Estimates, from a fitted model

For each compound: ML-estimated modulus of rigidity [GPa]; ML-estimated atomic volume [Å³]; ML-estimated formation enthalpy [eV/atom]; ML-estimated Debye temperature [kelvin]; ML-estimated thermal conductivity [W/(m K)]
BaMgO₆Si₂ (R-3): 47.7 13.1 -3.31 480 2.55
Si₀.₆Ge₀.₄O₂: 38.5 12.7 -2.69 480 7.2
Rb2Cr2MoO10: 10.2 17.1 -1.90 230 1.53
B₂O₇Si₂: 61 10.9 -2.92 700 8.4
CCr₂Li: 86 10.3 -0.16 580 16.2
Ca₀.₉Sr₀.₁Co₁.₉As₂: 43.8 16.8 -0.64 270 14.4
B₇CoK₃: 39.3 15.2 -0.12 500 12.7
FeSeO3: 32.8 12.9 -1.21 360 3.10
Ti₂GaCa₀.₂₈Rh₀.₇₂ (P6₃/mmc): 54 16.5 -0.58 350 5.7
ScGa₀.₇₅Al₀.₂₅MgO₄ (R-3m): 80 11.0 -3.25 650 7.8
F₆SnSr: 16.1 17.2 -3.28 240 2.65
TiV₁.₉₂Ta₀.₀₈ (Fd-3m): 33.1 15.3 -0.05 290 13.4